Surrogate-model predictions for known or invented materials (not calculations).

With ML-r2SCAN, we obtain for a (100)-oriented surface of ScAg2Sb (space group P4/mmm) a surface formation energy of 0.88 J/m².

Calculations on Nb4VO5(AsO4)5 (space group P4/n) with ML-HSE06 yield a predicted E_g of 3.92 eV.

With ML-r2SCAN+D3, we obtain for amorphous Ge36Si8Te56 (remark: a learned potential made the glass) a predicted electronic band gap ignoring tail states of 1.01 eV.

Calculations on a (100)-oriented surface of Ba(SCN)2 (space group C2/c) (from the bulk band edges) with ML-HSE06 yield an ionization potential (IP) of 7.31 eV.

With ML-r2SCAN+rVV10, we obtain for KAgPdBr4 (space group Pmmm) an effective hole mass of 1.60 mₑ.

Calculations on Ir (111)/GaS monolayer with ML-r2SCAN+rVV10 with HSE06 band edges (remark: this method failed a lab check) yield an electron injection barrier of 0.92 eV.

With ML-r2SCAN+rVV10 with HSE06 band edges, we obtain for La2Zr2O7 (110) with a trigonal La2O3 (0001) overlayer a valence band discontinuity ΔE_v (positive if higher in the film) of 0.47 eV.

Calculations on BaIr4Se8 (space group C2/m) with ML-r2SCAN yield an effective hole mass of 1.23 mₑ.

With ML-r2SCAN+rVV10, we obtain for Ba (110)/Ti-terminated Mn5Si3-structured Ti5Si3 (10−11) (remark: this method failed a lab check) an interface separation energy of 1.74 J/m².

With ML-r2SCAN+rVV10, we obtain for amorphous Ni74Te26 oxide (remark: a learned potential made the glass) a formation energy per atom (E_form) of -1.43 eV/atom.

With ML-r2SCAN+rVV10 with HSE06 band edges, we obtain for tetragonal BaTiO3 (110) with a CuCl (110) overlayer, lattice match 2 a valence band discontinuity ΔE_v (positive if higher in the film) of 2.10 eV.

With ML-r2SCAN, we obtain for a (0001)-oriented surface of Ti4SnC3 (space group P63/mmc) a work function Φ of 4.78 eV.

Calculations on LiLu3SiSe3 (space group P-1) with ML-r2SCAN yield a formation enthalpy of -1.62 eV/atom.

With ML-r2SCAN+U, we obtain for La3Zr4Ti2Fe3O21 (space group P21/c) a predicted E_g of 2.62 eV.

With ML-r2SCAN, we obtain for a (410)-oriented surface of BeCuAs (space group Pnma) a r²SCAN adsorption energy of Cl of -1.43 eV.

Calculations on NaI (110) with a hexagonal CdSe (10-10) overlayer with ML-r2SCAN+rVV10 with HSE06 band edges yield a valence band discontinuity ΔE_v (positive if higher in the film) of 0.74 eV.